- C16H14BO6Tl (R3m, #160): ML-r2SCAN+rVV10 predicted gap slope with log volume 1.9 eV
- PV2WO6 (R3, #146): ML-r2SCAN+U predicted gap slope with log volume 1.2 eV
- MgCaSrF6 (P-31c, #163): ML-r2SCAN+U predicted gap slope with log volume -4.3 eV
- TaCrFe2O6 (R3, #146): ML-r2SCAN+U predicted gap slope with log volume 1.1 eV
- C26H32N4O8Fe (P-1, #2): ML-r2SCAN+rVV10 predicted gap slope with log volume 0.6 eV
- La2Cu2O5 (Pnma): ML-r2SCAN+U predicted gap slope with log volume 0.1 eV
- HoSCl (P21/c): ML-DFT-r2SCAN (remark: 4f levels left out) predicted gap slope with log volume 2.1 eV
- V2CaRa2O8 (R-3m, #166): ML-DFT-r2SCAN predicted gap slope with log volume -1.0 eV
- GaAlSb2 (I-42d): ML-r2SCAN+rVV10 predicted gap slope with log volume -2.4 eV
- Sr2PtSbO6 (C2/m): ML-DFT-r2SCAN predicted gap slope with log volume 0.1 eV
- Ti4Ta2O13 (C2): ML-DFT-r2SCAN predicted gap slope with log volume -1.1 eV
- vanadium monosulfide (Cmcm, #63): ML-r2SCAN+rVV10 predicted gap slope with log volume 2.1 eV
- Li4Fe3Cr3Sb2O16 (Cm): ML-r2SCAN+U predicted gap slope with log volume 1.2 eV
- CoTiB2O6 (R-3, #148): ML-r2SCAN+U predicted gap slope with log volume 1.7 eV
- In2RbCsBr6 (P-1, #2): ML-r2SCAN+rVV10 predicted gap slope with log volume 1.6 eV
- Ag2PdSnF8 (P-1): ML-DFT-r2SCAN predicted gap slope with log volume 1.4 eV
- C7H3NO4Be (Pna21): ML-r2SCAN+rVV10 predicted gap slope with log volume 1.0 eV
- CaSn3S6 (P21/m): ML-r2SCAN+rVV10 predicted gap slope with log volume -0.1 eV
- Ba4BiBTi4O15 (Cmmm, #65): ML-DFT-r2SCAN predicted gap slope with log volume -1.4 eV
- Cs3SiF7 (P4/mbm, #127): ML-DFT-r2SCAN predicted gap slope with log volume -4.9 eV
- C16H12Cd3Bi2O16 (P-1): ML-r2SCAN+rVV10 predicted gap slope with log volume 1.4 eV
- Li2AsPSe2S2 (C2/m): ML-DFT-r2SCAN predicted gap slope with log volume 1.5 eV
- Mg2Te3O8 (C2/c): ML-DFT-r2SCAN predicted gap slope with log volume 2.1 eV